* tetragonal RbAgO(110) with a hexagonal BN(0001) overlayer: ML-r2SCAN+rVV10 (remark: this method failed a lab check) interface separation energy 0.3 J/m^2
* cubic PbF2(110) with an orthorhombic ZrSi2(010) overlayer: ML-r2SCAN+rVV10 (remark: this method failed a lab check) interface separation energy 1.6 J/m^2
* tetragonal Li2CN2(213) with a cubic Li(110) overlayer: ML-r2SCAN+rVV10 (remark: this method failed a lab check) interface separation energy 0.4 J/m^2
* monoclinic ZnWO4(110) with a cubic Lu2Ti2O7(100) overlayer: ML-r2SCAN+rVV10 (remark: this method failed a lab check) interface separation energy 1.6 J/m^2
* tetragonal Ba2ZrS4(001) with a cubic Ni(110) overlayer: ML-r2SCAN+rVV10 (remark: this method failed a lab check) interface separation energy 1.7 J/m^2
* orthorhombic InGaN2(100) [wurtzite (11-20)] with a cubic CuI(100) overlayer: ML-r2SCAN+rVV10 (remark: this method failed a lab check) interface separation energy 1.1 J/m^2
* P4/mmm MnPt(110) on P21/m TiS3(001): ML-r2SCAN+rVV10 (remark: this method failed a lab check) interface separation energy 1.6 J/m^2
* tetragonal K2MgH4(001) with a rhombohedral LiRhO2(0001) overlayer, lattice match 2: ML-r2SCAN+rVV10 (remark: this method failed a lab check) interface separation energy 0.9 J/m^2
* orthorhombic CaZrO3(001) with an orthorhombic W2C(101) overlayer, lattice match 2: ML-r2SCAN+rVV10 (remark: this method failed a lab check) interface separation energy 2.3 J/m^2
* cubic Ca2Ta2O7(100) with a cubic ThNiSn(110) overlayer: ML-r2SCAN+rVV10 (remark: this method failed a lab check) interface separation energy 1.5 J/m^2
* trigonal BaMg2As2(10-11) with a cubic Ba2MgWO6(110) overlayer: ML-r2SCAN+rVV10 (remark: this method failed a lab check) interface separation energy 0.7 J/m^2
* cubic Xe(100) with a cubic RbGeI3(110) overlayer: ML-r2SCAN+rVV10 (remark: this method failed a lab check) interface separation energy 0.1 J/m^2
* P-62m CaAgP(0001) on Pbcn MgTe2O5(010): ML-r2SCAN+rVV10 (remark: this method failed a lab check) interface separation energy 1.1 J/m^2
* cubic MgO(100) with a trigonal BaMg2Sb2(0001) overlayer: ML-r2SCAN+rVV10 (remark: this method failed a lab check) interface separation energy 0.6 J/m^2
* tetragonal BaCu2O2(001) with a rhombohedral As(0001) overlayer, lattice match 2: ML-r2SCAN+rVV10 (remark: this method failed a lab check) interface separation energy 0.7 J/m^2
* hexagonal CuAlO2(10-10) with a cubic Ta(110) overlayer: ML-r2SCAN+rVV10 (remark: this method failed a lab check) interface separation energy 2.2 J/m^2
* tetragonal MnPt(110) with a tetragonal TiAl(101) overlayer, lattice match 3: ML-r2SCAN+rVV10 (remark: this method failed a lab check) interface separation energy 4.1 J/m^2
* hexagonal K3P(10-10) with a hexagonal YGa2(0001) overlayer: ML-r2SCAN+rVV10 (remark: this method failed a lab check) interface separation energy 1.0 J/m^2
* rhombohedral YOF(0001) with a rhombohedral NiS(02-21) overlayer: ML-r2SCAN+rVV10 (remark: this method failed a lab check) interface separation energy 0.4 J/m^2
* monoclinic InGa3N4(010) [wurtzite (11-20)] with a cubic NaI(110) overlayer: ML-r2SCAN+rVV10 (remark: this method failed a lab check) interface separation energy 0.6 J/m^2
* tetragonal CoF2(100) with a cubic TiN(100) overlayer: ML-r2SCAN+rVV10 (remark: this method failed a lab check) interface separation energy 1.3 J/m^2
* Im-3m V(100) on Ia-3 In2O3(110): ML-r2SCAN+rVV10 (remark: this method failed a lab check) interface separation energy 4.0 J/m^2
* tetragonal Ca4Bi2O(001) with a trigonal Ta2N(10-10) overlayer: ML-r2SCAN+rVV10 (remark: this method failed a lab check) interface separation energy 1.8 J/m^2
* monoclinic ZnWO4(110) with a tetragonal TiAl(101) overlayer: ML-r2SCAN+rVV10 (remark: this method failed a lab check) interface separation energy 2.4 J/m^2